Surrogate-model predictions

crystal; space group; system; method; remark; result
4H-CSi; -; pair made of an As-on-Si substitution and a N-on-Si substitution; ML-DFT-HSE06; shallow levels aren't counted; charge-state transition level (2+/+) referenced to the VBM 1.39 eV
monoclinic HfO2; -; pair made of an As-on-Hf substitution and a Li interstitial; surrogate DFT-HSE06; shallow levels aren't counted; charge-state transition level (0/2-) referenced to the VBM 4.41 eV
wurtzite AlN; P63mc; vacancy of Al next to a vacancy of Al; ML-estimated DFT-HSE06; shallow levels aren't counted; charge-state transition level (+/0) referenced to the VBM 1 eV
β-Ga2O3; -; pair made of a Mo-on-Ga substitution and an Y-on-Ga substitution; estimated DFT-HSE06; shallow levels aren't counted; charge-state transition level (2+/+) referenced to the VBM 2.03 eV